Values estimated by a neural network for known or invented materials

Task: estimate the ML-DFT (r2SCAN) result for Cd2TeCuGa4 in Amm2.
Answer: plasma frequency 5.34 eV

Task: estimate the ML-DFT (r2SCAN) result for Mg2CrNi3 intermetallic in Cmmm.
Answer: plasma frequency 3.06 eV

Task: estimate the ML-DFT (r2SCAN) result for CaYTl4 intermetallic in Pmmm.
Answer: plasma frequency 5.04 eV

Q: What does ML-r²SCAN+rVV10 give for lanthanum lutetium iron telluride (La2LuFeTe4) in P3?
A: The plasma frequency is 0.91 eV.

Task: estimate the ML-r²SCAN+rVV10 result for cerium zirconium antimonide (Ce3ZrSb5) in P6_3/mcm.
Answer: plasma frequency 2.57 eV

Q: What does ML-DFT (r2SCAN) give for rhenium arsenide (Re3As7) in Im-3m?
A: The plasma frequency is 1.95 eV.

Task: estimate the ML-DFT (r2SCAN) result for barium silver gold antimonide (Ba2AgAu3Sb4) in P-4m2.
Answer: plasma frequency 3.92 eV

Task: estimate the ML-DFT (r2SCAN) result for Ba4SiNi6Sn2Ge5 in I4/mmm.
Answer: plasma frequency 3.68 eV

Q: What does ML-r²SCAN+rVV10, from the Fermi surface give for yttrium ruthenium silicide (YRu2Si2) in I4/mmm?
A: The mean plasma frequency is 4.78 eV.

Q: What does ML-DFT (r2SCAN) give for Y6BS in Pmma?
A: The plasma energy in r2SCAN is 1.44 eV.

Task: estimate the ML-DFT (r2SCAN) result for CuAl5 in P6322.
Answer: plasma frequency 8.36 eV

Task: estimate the ML-DFT (r2SCAN) result for Zr5NbC6 in C2/m.
Answer: plasma frequency 4.39 eV

Task: estimate the ML-DFT (r2SCAN) result for SbPd3Pt7Rh8 in I4/mmm.
Answer: plasma frequency 4.89 eV

Task: estimate the ML-DFT (r2SCAN) result for Li6Al intermetallic in R-3m.
Answer: plasma frequency 5.39 eV

Task: estimate the ML-DFT (r2SCAN) result for La2Pd3Ga4Al intermetallic in P-4m2.
Answer: plasma frequency 4.27 eV

Task: estimate the ML-DFT (r2SCAN) result for sodium titanium oxide (NaTi5O4) in P4_3.
Answer: plasma frequency 1.94 eV